Output of a DFT surrogate for possibly hypothetical materials (not first-principles results):

ML-DFT (r2SCAN) run on HfCrB (hafnium chromium boride) (Pnma) finished: visible light transmittance of a 10 nm film = 20.3 %
ML-DFT (r2SCAN) run on Ba2GaFeSnAu4 (R-3m) finished: visible light transmittance of a 10 nm film = 32.0 %
ML-DFT (r2SCAN) run on Mn-Zn-Sn compound Mn6ZnSn (Pm-3) finished: visible light transmittance of a 10 nm film = 29.2 %
ML-DFT (r2SCAN) run on Zr2Pd2Ge (zirconium palladium germanide) (Immm) finished: visible light transmittance of a 10 nm film = 25.5 %
ML-DFT (r2SCAN) run on BaPt8Zn4 (I4/mmm) finished: visible light transmittance of a 10 nm film = 22.3 %
ML-DFT (r2SCAN) run on Mg-Zr-Sc compound Mg4Zr3Sc (R-3m) finished: visible light transmittance of a 10 nm film = 20.5 %
ML-DFT (r2SCAN) run on Ba2PdAgP2 (P-6m2) finished: visible light transmittance of a 10 nm film = 47.2 %
ML-DFT (r2SCAN) run on W-Ir-Ga compound WIr5Ga4 (P4/mmm) finished: visible light transmittance of a 10 nm film = 24.2 %